Output of a DFT surrogate for known or invented materials (not simulated directly):

Formula & Symmetry & Method & ab-plane effective electron mass [mₑ] \\
\hline
Co1 Cs3 O3 & No. 176 & ML-r2SCAN+U & 10.4 \\